Machine-learning estimates, not calculations

estimated r2SCAN+rVV10 run on tetragonal titanium aluminide (110) on top of tetragonal tungsten disilicide (001) finished: ideal work of separation = 3.5 J/m²
estimated r2SCAN+rVV10 run on hexagonal Zr5Ge3(0001) on top of trigonal Co2AlSi2(0001) finished: ideal work of separation = 3.55 J/m²
estimated r2SCAN+rVV10 run on cubic HfPdSn(110) on top of tetragonal Ga2AsP(100) [zincblende (110)] finished: ideal work of separation = 1.85 J/m²
estimated r2SCAN+rVV10 run on orthorhombic nickel monoboride (010) on top of tetragonal Y2BiO2(001) finished: ideal work of separation = 2.77 J/m²
estimated r2SCAN+rVV10 run on R-3m Y2C(0001) on Pm-3m RuAl(100) finished: ideal work of separation = 3.99 J/m²
estimated r2SCAN+rVV10 run on cubic platinum(110) on top of rhombohedral arsenic(0001) finished: ideal work of separation = 2.31 J/m²
estimated r2SCAN+rVV10 run on Pn-3m Ag2O(110) on F-43m AlP(110) finished: ideal work of separation = 2.29 J/m²
estimated r2SCAN+rVV10 run on orthorhombic molybdenum digermanide (001) on top of cubic zirconia(111) (remark: this method failed a lab check: work of separation) finished: ideal work of separation = 1.71 J/m²
estimated r2SCAN+rVV10 run on P42/mnm MoO2(100) on Pm-3m TbHg(100) finished: ideal work of separation = 3.74 J/m²
estimated r2SCAN+rVV10 run on cubic YbHg(100) on top of monoclinic hafnium trisulfide (001) (remark: this method failed a lab check: work of separation) finished: ideal work of separation = 2.2 J/m²
estimated r2SCAN+rVV10 run on hexagonal LiPd(0001) on top of cubic iridium(111) finished: ideal work of separation = 4.21 J/m²
estimated r2SCAN+rVV10 run on monoclinic zirconium tritelluride (10-1) on top of hexagonal Zr5Al3C(10-10) finished: ideal work of separation = 1.79 J/m²
estimated r2SCAN+rVV10 run on Pm-3m TiRe(111) on I4/mcm Zr2Ni(110) finished: ideal work of separation = 4.67 J/m²
estimated r2SCAN+rVV10 run on cubic boron arsenide (111)A on top of rhombohedral chromium germanium telluride (0001) finished: ideal work of separation = 0.45 J/m²
estimated r2SCAN+rVV10 run on cubic SrHg(111) on top of tetragonal copper dialuminide (110) finished: ideal work of separation = 1.65 J/m²
estimated r2SCAN+rVV10 run on orthorhombic Zr3AlN(001) on top of rhombohedral copper aluminum oxide (01-12) (remark: this method failed a lab check: work of separation) finished: ideal work of separation = 2.19 J/m²
estimated r2SCAN+rVV10 run on tetragonal dicobalt boride (101) on top of tetragonal niobium phosphide (103) finished: ideal work of separation = 3.35 J/m²
estimated r2SCAN+rVV10 run on cubic YRh2(111) on top of orthorhombic dinickel germanide (001) finished: ideal work of separation = 3.55 J/m²
estimated r2SCAN+rVV10 run on tetragonal pentatungsten trisilicide (110) on top of orthorhombic iron diphosphide (010) (remark: this method failed a lab check: work of separation) finished: ideal work of separation = 3.23 J/m²
estimated r2SCAN+rVV10 run on rhombohedral RbHoO2(10-14) on top of orthorhombic Sr2SnS4(010) finished: ideal work of separation = 0.76 J/m²
estimated r2SCAN+rVV10 run on cubic TiIr3(111) on top of orthorhombic yttrium orthoferrite (110) (remark: this method failed a lab check: work of separation) finished: ideal work of separation = 2.48 J/m²
estimated r2SCAN+rVV10 run on nickel monoaluminide (110) deposited on tungsten dioxide (100) (remark: this method has passed no lab check, and failed one on pairs that react) finished: ideal work of separation = 1.68 J/m²
estimated r2SCAN+rVV10 run on orthorhombic Cu2SnTe3(010) on top of rhombohedral lanthanum aluminate (11-20) (remark: this method failed a lab check: work of separation) finished: ideal work of separation = 0.62 J/m²
estimated r2SCAN+rVV10 run on Fd-3m YRh2(100) on P63mc GaN(10-10) (remark: this method failed a lab check: work of separation) finished: ideal work of separation = 2.8 J/m²